Estimates, from a fitted model

For each compound: ML-estimated band gap [eV]; ML-estimated formation energy [eV atom⁻¹]; ML-estimated bulk modulus B [gigapascals]; ML-estimated Debye temperature [kelvin]; ML-estimated melting temperature [K]
LuMnN3, 1.11, -0.83, 150, 422, 1700
EuLaMo2O9 (Pnma), 3.17, -2.81, 95, 346, 1600
Ag2Cs2InNa3S5, 2.62, -1.04, 27.3, 204, 1000
Ga0.96Sb1.04Se0.3, 0.70, -0.30, 49.1, 247, 910
Gd0.9La0.1FeO3, 2.20, -2.84, 184, 475, 2000
NaSi0.29Ge0.71, 1.26, -0.16, 23.9, 255, 770
Ge3O12Y4, 5.47, -3.09, 125, 457, 2100
O0.04Si0.96H3I, 4.81, -0.15, 7.3, 145, 290